Machine-learning estimates, not calculations

When hexagonal AlTi4N3 (0001) covered by cubic thorium mononitride (100) is calculated with estimated r2SCAN+rVV10, the ideal work of separation is 2.48 J/m2.

When Cmc21 WP2(010) on Cmcm TaB(010) is calculated with estimated r2SCAN+rVV10, the ideal work of separation is 3.91 J/m2.

When orthorhombic RbO (001) covered by cubic gallium antimonide (110) is calculated with estimated r2SCAN+rVV10, the ideal work of separation is 0.31 J/m2.

We ran estimated r2SCAN+rVV10 on trigonal discandium carbide (10-10) covered by cubic Ba3SnO (111) and found that its ideal work of separation is 1.59 J/m2.

We ran estimated r2SCAN+rVV10 on Tl(0001) on NbC(001) (rock salt structure) (remark: this method has passed no lab check, and failed one on pairs that react) and found that its ideal work of separation is 0.96 J/m2.

When rhombohedral PtCoO2 (0001) covered by hexagonal niobium diboride (11-20) is calculated with estimated r2SCAN+rVV10, the ideal work of separation is 6.2 J/m2.

We ran estimated r2SCAN+rVV10 on monoclinic Cu2SiS3 (010) covered by cubic copper(I) iodide (110) and found that its ideal work of separation is 0.22 J/m2.

When Fm-3m Rh2P(110) on P6/mmm YSi2(11-20) is calculated with estimated r2SCAN+rVV10, the ideal work of separation is 2.68 J/m2.